BiAl3Se4 [Cc] by ML-r2SCAN+rVV10 -> average electron effective mass 0.39 m_e
HgP6Pb6Se19 [Pnn2] by ML-r2SCAN+rVV10, without spin-orbit coupling, over all directions -> average electron effective mass 0.94 m_e
Zr2Sc6Si3Se23 [P3] by ML-r2SCAN+rVV10 -> average electron effective mass 1.48 m_e
Ca9H15Br2F [I2_13] by ML-DFT-r2SCAN -> average electron effective mass 2.59 m_e